WNa5SbSe8(112) slab in Fdd2, from the bulk band edges / ML-r²SCAN+rVV10 / VBM depth below vacuum: 5.44 eV
MoSrAs2O7(010) slab in P-1, from the bulk band edges / ML-HSE06 / VBM depth below vacuum: 6.82 eV
C5H3BrCuNS(010) slab in P21/c, from the bulk band edges / ML-HSE06 / VBM depth below vacuum: 5.20 eV
Be3Zr2La7Na7O21(110) slab in P42/nnm, from the bulk band edges / ML-HSE06 / VBM depth below vacuum: 4.83 eV
Zn2BeTe3 in Cmc21, (100) surface, from the bulk band edges / ML-r²SCAN+rVV10 / VBM depth below vacuum: 5.36 eV
Sr3CoC3N3(10-10) slab in P63/m, from the bulk band edges / ML-r2SCAN / VBM depth below vacuum: 2.26 eV
NiGdO2(110) slab in C2/m, from the bulk band edges / ML-HSE06 / VBM depth below vacuum: 4.46 eV
VTiZrO6(100) slab in Ama2, from the bulk band edges / ML-HSE06 / VBM depth below vacuum: 7.52 eV
HgNaSCl(011) slab in Pmma, from the bulk band edges / ML-HSE06 / VBM depth below vacuum: 6.39 eV
Ac2NiMnO6 in Fm-3m, (110) surface, from the bulk band edges / ML-r²SCAN+U / VBM depth below vacuum: 6.04 eV
rubidium astatide(210) slab in Pm-3m, from the bulk band edges / ML-r2SCAN / VBM depth below vacuum: 4.99 eV
NbNa3F8(001) slab in C2/c, from the bulk band edges / ML-r2SCAN / VBM depth below vacuum: 8.54 eV
Ta4MgO11(10-10) slab in P6322, from the bulk band edges / ML-HSE06 / VBM depth below vacuum: 8.52 eV
MoSr3N4(100) slab in C2/c, from the bulk band edges / ML-HSE06 / VBM depth below vacuum: 3.30 eV
Ga4SiO8(100) slab in C2/m, from the bulk band edges / ML-HSE06 / VBM depth below vacuum: 8.71 eV
iron dioxide(210) slab in Pa-3, from the bulk band edges / ML-r2SCAN / VBM depth below vacuum: 6.87 eV
FeCs2Si3P8(311) slab in C2/c, from the bulk band edges / ML-HSE06 / VBM depth below vacuum: 4.60 eV
SnSrOSe(010) slab in Pnma, from the bulk band edges / ML-HSE06 / VBM depth below vacuum: 4.90 eV
BeSiAs2(101) slab in I-42d, from the bulk band edges / ML-HSE06 / VBM depth below vacuum: 5.09 eV
silicon dioxide(010) slab in Pnnm, from the bulk band edges / ML-HSE06 / VBM depth below vacuum: 10.57 eV
Cs2GeS3 in C2/m, (20-1) surface, from the bulk band edges / ML-HSE06 / VBM depth below vacuum: 5.02 eV
zinc sulphide(0001) slab in P3m1, from the bulk band edges / ML-HSE06 / VBM depth below vacuum: 6.99 eV
sodium thiocarbonate(001) slab in C2/c, from the bulk band edges / ML-r²SCAN+rVV10 / VBM depth below vacuum: 4.91 eV
PaBiK2O6(211) slab in P23, from the bulk band edges / ML-HSE06 / VBM depth below vacuum: 6.74 eV